Estimates for ideal, clean interfaces

| crystal | functional | remark | work of separation [J/m²] |
|---|---|---|---|
| Fm-3m scandium monoselenide (100) grown on P-31m ditantalum nitride (0001) | surrogate r2SCAN+rVV10 | - | 2.43 |
| Pm-3m HfIr3(100) on P41212 MgAs4(101) | surrogate r2SCAN+rVV10 | this method failed a lab check: work of separation | 3.18 |
| Pnma titanium monoboride (001) grown on F-43m boron nitride (110) | surrogate r2SCAN+rVV10 | this method failed a lab check: work of separation | 2.09 |
| I4/m Zr5Te4 (110) grown on Pnnm nickel diantimonide (010) | surrogate r2SCAN+rVV10 | - | 1 |
| Fm-3m InTe(100) on P21/m MoTe2(001) | surrogate r2SCAN+rVV10 | - | 0.35 |
| P6_3/mmc PtSb (10-10) grown on Fm-3m cobalt (100) | surrogate r2SCAN+rVV10 | - | 2.4 |
| Pnma platinum silicide (011) grown on P6_3/mmc cadmium (0001) | surrogate r2SCAN+rVV10 | - | 1.49 |
| Pm-3m Pd3Sn(100) on Fd-3m LaMg2(100) | surrogate r2SCAN+rVV10 | - | 3.36 |
| Pm-3m MgAu (110) grown on I-42d zinc germanium arsenide (110) | surrogate r2SCAN+rVV10 | this method failed a lab check: work of separation | 1.32 |
| P4/nmm zirconium silicon sulfide (001) grown on Fm-3m palladium (110) | surrogate r2SCAN+rVV10 | - | 2.04 |
| P21/m PbTi3O7(001) on Fd-3m Si(100) | surrogate r2SCAN+rVV10 | - | 1.76 |
| Cmcm Hf3AlN (021) grown on P-6m2 tungsten carbide (10-10) | surrogate r2SCAN+rVV10 | - | 5.03 |
| P6422 TaSi2(0001) on Fm-3m Al(111) | surrogate r2SCAN+rVV10 | - | 3.3 |
| P63/mcm Ti5Si3(0001) on P-6m2 ZrTe(11-20) | surrogate r2SCAN+rVV10 | - | 2.64 |
| Fm-3m TiN(100) on Pm-3m LaPb3(100) | surrogate r2SCAN+rVV10 | - | 1.17 |
| P-6m2 molybdenum monocarbide (10-10) grown on P-6m2 molybdenum phosphide (10-10) | surrogate r2SCAN+rVV10 | - | 2.76 |